# Neural-network predictions for materials that may not exist (not first-principles results)

1. AgCsO in Cmcm, T/K = 300: ML-r2SCAN+rVV10 lattice thermal conductivity in 100 nm grains 1.37 W/(m K)
2. CoO7SrV2 in P21/c, T/K = 300: ML-r2SCAN+U lattice thermal conductivity in 100 nm grains 2.11 W/(m K)
3. K3Ta3Al5O11F11 in R3m, at 300 K: ML-r²SCAN lattice thermal conductivity in 100 nm grains 1.98 W/(m K)
4. BaCaH10Sc2 in I4/mmm, T/K = 300: ML-r²SCAN lattice thermal conductivity in 100 nm grains 4.6 W/(m K)